Surrogate-model predictions

film of Re(0001) on ZrGeO4(103); ML-predicted r²SCAN+rVV10 (remark: this method failed a lab check: work of separation); work of separation: 2.26 J/m²
film of HfSi(110) on LaZn(110); ML-predicted r²SCAN+rVV10; work of separation: 2.44 J/m²
film of Th(100) on FeP2(101); ML-predicted r²SCAN+rVV10 (remark: this method failed a lab check: work of separation); work of separation: 3.54 J/m²
P21/m PbTi3O7(001) on Fd-3m Si(100); ML-predicted r²SCAN+rVV10; work of separation: 1.76 J/m²
Im-3m W(111) on Pm-3m Pd3Sn(111); ML-predicted r²SCAN+rVV10; work of separation: 3.68 J/m²
film of TiH2(101) on NbIr3(100); ML-predicted r²SCAN+rVV10; work of separation: 4.35 J/m²
film of MoSi2(101) on MgAl2C2(0001); ML-predicted r²SCAN+rVV10 (remark: this method failed a lab check: work of separation); work of separation: 2 J/m²
I-42d ZnSiAs2(110) on Pa-3 SrN2O6(110); ML-predicted r²SCAN+rVV10; work of separation: 0.32 J/m²
film of Ba3SiO5(001) on GeAsSe(001); ML-predicted r²SCAN+rVV10; work of separation: 0.41 J/m²
film of InP(100) on Ba3In2O6(001); ML-predicted r²SCAN+rVV10; work of separation: 0.95 J/m²
film of Zn(0001) on InF3(0001); ML-predicted r²SCAN+rVV10 (remark: this method failed a lab check: work of separation); work of separation: 0.69 J/m²
film of ZrB12(100) on ZnGeN2(010); ML-predicted r²SCAN+rVV10 (remark: this method failed a lab check: work of separation); work of separation: 3.55 J/m²
film of tetragonal BaTiO3(110) on K2PdCl6(110); ML-predicted r²SCAN+rVV10; work of separation: 0.47 J/m²
Au(001) on CeO2(111) (fluorite structure); ML-predicted r²SCAN+rVV10 (remark: this method failed a lab check: a work of adhesion's change between two substrates); work of separation: 0.82 J/m²
film of NiGe(011) on Nb3Au(100); ML-predicted r²SCAN+rVV10; work of separation: 3.78 J/m²
film of Pt2Te3(0001) on CuInSe2(110); ML-predicted r²SCAN+rVV10 (remark: this method failed a lab check: work of separation); work of separation: 0.29 J/m²
film of TiSi(110) on Bi4Si3O12(110); ML-predicted r²SCAN+rVV10 (remark: this method failed a lab check: work of separation); work of separation: 1.69 J/m²
film of CuAu(101) on Ac(111); ML-predicted r²SCAN+rVV10; work of separation: 2.62 J/m²
film of Ag(111) on NdMg2(111); ML-predicted r²SCAN+rVV10; work of separation: 1.88 J/m²
film of NiFe2O4(100) [spinel (110)] on Sc2O3(110); ML-predicted r²SCAN+rVV10; work of separation: 1.59 J/m²
film of Mo5Si3(110) on TiIr3(110); ML-predicted r²SCAN+rVV10; work of separation: 5.64 J/m²
film of NiAl(110) on Mg3Nb6O11(10-10); ML-predicted r²SCAN+rVV10 (remark: this method failed a lab check: work of separation); work of separation: 1.55 J/m²
film of CrB(010) on CuScO2(10-10); ML-predicted r²SCAN+rVV10 (remark: this method failed a lab check: work of separation); work of separation: 2.06 J/m²
film of YSe(100) on Nb3Pt(100); ML-predicted r²SCAN+rVV10; work of separation: 2.21 J/m²
film of TiGa3(001) on La2Hf2O7(110); ML-predicted r²SCAN+rVV10 (remark: this method failed a lab check: work of separation); work of separation: 1.28 J/m²
CuAu(101) on TiC(110) (rock salt structure); ML-predicted r²SCAN+rVV10 (remark: this method has passed no lab check, and failed one on pairs that react); work of separation: 3.14 J/m²
film of Pt(100) on NaYS2(0001); ML-predicted r²SCAN+rVV10 (remark: this method failed a lab check: work of separation); work of separation: 0.62 J/m²
film of ZrGe(001) on Ra(110); ML-predicted r²SCAN+rVV10; work of separation: 1.32 J/m²
P4/mmm K2PdCl4(001) on I-42d SiO2(110); ML-predicted r²SCAN+rVV10; work of separation: 0.64 J/m²
Imma Ca3GeO(121) on Fm-3m Li2S(110); ML-predicted r²SCAN+rVV10; work of separation: 0.75 J/m²
film of LiGa(100) on Ca3SnO(100); ML-predicted r²SCAN+rVV10 (remark: this method failed a lab check: work of separation); work of separation: 1 J/m²
Ccce AuSn4(001) on Ibam SiS2(010); ML-predicted r²SCAN+rVV10 (remark: this method failed a lab check: work of separation); work of separation: 0.22 J/m²